Surrogate-model predictions for known or invented materials.

ML-HSE06 with spin–orbit coupling gives GaAs0.9375P0.0625/In0.625Al0.375P on InP(001) (remark: this method failed a lab check) an electron barrier from the first layer into the second of 0.54 eV.

ML-HSE06 with spin–orbit coupling predicts that Zn0.6875Cd0.3125Se/HgS0.5Te0.5 on ZnSe0.3125Te0.6875(110) (remark: this method failed a lab check) has an electron barrier from the first layer into the second of -0.80 eV.

ML-HSE06 with spin–orbit coupling predicts that the In0.25Ga0.75As0.4375P0.5625–Al0.625Ga0.375As0.6875P0.3125 heterointerface, coherently strained to (001)-oriented AlAs0.9375P0.0625 (remark: this method failed a lab check) has an electron barrier from the first layer into the second of 0.09 eV.

ML-HSE06 with spin–orbit coupling gives the AlAs–Ga0.5In0.5P heterointerface, coherently strained to (110)-oriented GaAs (remark: this method failed a lab check) an electron barrier from the first layer into the second of 0.07 eV.

ML-HSE06 with spin–orbit coupling predicts that In0.5Al0.0625Ga0.4375As0.8125Sb0.1875/Hg0.6875Mg0.3125S on InP(001) (remark: this method failed a lab check) has an electron barrier from the first layer into the second of -0.39 eV.

ML-HSE06 with spin–orbit coupling gives In0.6875Ga0.3125As0.5625P0.4375/InAs0.5P0.5 on In0.6875Al0.3125As(001) (remark: this method failed a lab check) an electron barrier from the first layer into the second of -0.01 eV.

ML-HSE06 with spin–orbit coupling predicts that the Al0.625In0.375As–In0.3125Ga0.6875As0.6875Sb0.3125 heterointerface, coherently strained to (110)-oriented GaAs0.5625Sb0.4375 (remark: this method failed a lab check) has an electron barrier from the first layer into the second of -0.41 eV.

ML-HSE06 with spin–orbit coupling predicts that In0.9375Al0.0625As0.1875P0.8125/InAs on In0.6875Ga0.3125P(001) (remark: this method failed a lab check) has an electron barrier from the first layer into the second of -0.46 eV.

ML-HSE06 with spin–orbit coupling predicts that the Al0.75In0.25As–In0.5Ga0.5As0.4375Sb0.5625 heterointerface, coherently strained to (001)-oriented InAs (remark: this method failed a lab check) has an electron barrier from the first layer into the second of -0.46 eV.

ML-HSE06 with spin–orbit coupling gives InAs0.4375P0.5625/InAs0.3125P0.6875 on InP(001) (remark: this method failed a lab check) an electron barrier from the first layer into the second of 0.05 eV.

ML-HSE06 with spin–orbit coupling predicts that the In0.75Ga0.25As0.75Sb0.25–In0.375Al0.625As0.8125Sb0.1875 heterointerface, coherently strained to (001)-oriented InAs (remark: this method failed a lab check) has an electron barrier from the first layer into the second of 0.69 eV.

ML-HSE06 with spin–orbit coupling predicts that the In0.375Ga0.625As0.8125Sb0.1875–GaAs heterointerface, coherently strained to (001)-oriented GaAs (remark: this method failed a lab check) has an electron barrier from the first layer into the second of 0.28 eV.

ML-HSE06 with spin–orbit coupling gives the AlSb0.125P0.875–Ga0.875In0.125As heterointerface, coherently strained to (001)-oriented GaAs (remark: this method failed a lab check) an electron barrier from the first layer into the second of 0.12 eV.

ML-HSE06 with spin–orbit coupling predicts that the Al0.125Ga0.875As0.8125P0.1875–In0.4375Al0.3125Ga0.25P heterointerface, coherently strained to (001)-oriented GaAs (remark: this method failed a lab check) has an electron barrier from the first layer into the second of 0.03 eV.

ML-HSE06 with spin–orbit coupling gives the Ga0.875In0.125Sb–Al0.5In0.5Sb heterointerface, coherently strained to (001)-oriented InP0.1875Sb0.8125 (remark: this method failed a lab check) an electron barrier from the first layer into the second of 0.62 eV.

ML-HSE06 with spin–orbit coupling gives the Al0.75Ga0.25As0.375P0.4375Sb0.1875–Hg0.3125Cd0.0625Mg0.625S heterointerface, coherently strained to (110)-oriented In0.1875Al0.1875Ga0.625As (remark: this method failed a lab check) an electron barrier from the first layer into the second of -0.65 eV.

ML-HSE06 with spin–orbit coupling gives the Ga0.1875In0.8125As–Al0.25In0.75As heterointerface, coherently strained to (001)-oriented Al0.1875Ga0.8125Sb (remark: this method failed a lab check) an electron barrier from the first layer into the second of 0.32 eV.

ML-HSE06 with spin–orbit coupling predicts that the MgTe0.5625S0.4375–Ga0.0625Al0.9375Sb heterointerface, coherently strained to (001)-oriented GaSb (remark: this method failed a lab check) has an electron barrier from the first layer into the second of 0.07 eV.

ML-HSE06 with spin–orbit coupling gives the Ge0.25Si0.75–Ge0.5Si0.5 heterointerface, coherently strained to (001)-oriented Ge (remark: this method failed a lab check) an electron barrier from the first layer into the second of 0.24 eV.

ML-HSE06 with spin–orbit coupling predicts that GaAs0.5Sb0.5/InAs on GaSb(110) (remark: this method failed a lab check) has an electron barrier from the first layer into the second of -0.30 eV.

ML-HSE06 with spin–orbit coupling predicts that In0.3125Al0.6875As0.3125P0.6875/GaAs on AlP0.4375Sb0.5625(001) (remark: this method failed a lab check) has an electron barrier from the first layer into the second of -0.29 eV.

ML-HSE06 with spin–orbit coupling gives the InSb0.3125P0.6875–In0.75Al0.25As0.875Sb0.125 heterointerface, coherently strained to (001)-oriented InAs0.8125Sb0.1875 (remark: this method failed a lab check) an electron barrier from the first layer into the second of -0.09 eV.

ML-HSE06 with spin–orbit coupling gives Al0.0625Ga0.9375Sb/Al0.875Ga0.125As0.0625Sb0.9375 on InAs(110) (remark: this method failed a lab check) an electron barrier from the first layer into the second of 0.32 eV.

ML-HSE06 with spin–orbit coupling gives In0.125Al0.875As/In0.375Al0.625As0.875Sb0.125 on InAs(001) (remark: this method failed a lab check) an electron barrier from the first layer into the second of -0.11 eV.

ML-HSE06 with spin–orbit coupling predicts that In0.625Al0.375P/In0.25Al0.75As on InAs(001) (remark: this method failed a lab check) has an electron barrier from the first layer into the second of 0.06 eV.

ML-HSE06 with spin–orbit coupling gives the Ga0.8125In0.1875Sb–In0.75Ga0.25As0.625P0.375 heterointerface, coherently strained to (001)-oriented GaSb (remark: this method failed a lab check) an electron barrier from the first layer into the second of -0.61 eV.

ML-HSE06 with spin–orbit coupling predicts that the Al0.75Ga0.25As0.25Sb0.75–Hg0.5Zn0.5S0.3125Se0.6875 heterointerface, coherently strained to (001)-oriented Zn0.25Cd0.75Se (remark: this method failed a lab check) has an electron barrier from the first layer into the second of -1.30 eV.

ML-HSE06 with spin–orbit coupling predicts that the Cd0.9375Zn0.0625Se–Al0.1875In0.8125P heterointerface, coherently strained to (001)-oriented GaAs (remark: this method failed a lab check) has an electron barrier from the first layer into the second of 0.72 eV.

ML-HSE06 with spin–orbit coupling predicts that In0.8125Al0.1875P/In0.625Ga0.375As on InP(001) (remark: this method failed a lab check) has an electron barrier from the first layer into the second of -0.64 eV.

ML-HSE06 with spin–orbit coupling gives AlAs0.1875Sb0.8125/AlAs0.3125Sb0.6875 on GaSb(001) (remark: this method failed a lab check) an electron barrier from the first layer into the second of -0.12 eV.

ML-HSE06 with spin–orbit coupling predicts that the Zn0.5625Mg0.4375S0.5Se0.5–In0.4375Al0.125Ga0.4375As heterointerface, coherently strained to (110)-oriented Si0.875Sn0.125 (remark: this method failed a lab check) has an electron barrier from the first layer into the second of -0.39 eV.

ML-HSE06 with spin–orbit coupling predicts that Ge0.875Sn0.125/In0.875Ga0.125As on GaSb(001) (remark: this method failed a lab check) has an electron barrier from the first layer into the second of -0.02 eV.